Machine-learning estimates, not calculations

* wurtzite AlN, mobile interstitial Mn in charge state +2: ML-estimated r2SCAN migration barrier 2.12 eV
* Sc2O3, Y_Sc-V_Sc pair in charge state -3, bixbyite: ML-predicted r2SCAN migration barrier 2.82 eV
* Ta (Im-3m), hydrogen migration by the vacancy mechanism, bcc, on Ta's site, paired with a vacancy of Ta: surrogate r2SCAN kinetic barrier to long-range diffusion 0.77 eV
* wurtzite ZnO, Zn-site Ti with an adjacent Zn vacancy carrying total charge -1: ML-HSE06 migration barrier 1.43 eV
* CaF2, -2 state of Ca-site Ba with an adjacent Ca vacancy, fluorite-type: ML-predicted r2SCAN migration energy 2.71 eV
* C, interstitially diffusing Nb [+1], diamond-cubic: estimated r2SCAN diffusion barrier 3.19 eV
* SiGe, 0 state of Cr atom at an interstitial site, ordered zinc-blende: estimated r2SCAN migration barrier 0.79 eV
* ZnSe (F-43m), vacancy-mediated niobium diffusion, zinc-blende, on Zn's site, paired with a vacancy of Zn, charge -2: ML-estimated HSE06 migration barrier 1.65 eV
* zinc-blende InP, In-site W with an adjacent In vacancy, q = -2: ML-predicted r2SCAN hopping barrier for long-range diffusion 2.16 eV
* 4H-SiC, N interstitial [-3]: ML-predicted r2SCAN hopping barrier for long-range diffusion 2.57 eV
* diamond-cubic Ge, diffusion of Ge-site vanadium via Ge vacancies, net charge 0: ML-hybrid DFT (HSE06) migration barrier 1.44 eV
* HfZrO4 (Pc), mobile interstitial Y, q = +3, ordered ferroelectric: estimated r2SCAN activation energy for migration 2.42 eV